Estimates, from a fitted model

# ML-estimated volume per atom [Å³]; ML-estimated Young's modulus [GPa]
Sr0.9La0.1TiO3 12.03 253
La2O7Sr4 17.34 124
Rb2Se11Mo9 23.4 45.8
FeH6C2SBr9O 21.3 13.2
ErHfSi2 18.59 187
Ba8Ge3Sb5 37.6 43.8
Co2LaMn3 16.02 105
F7SnTb 14.96 71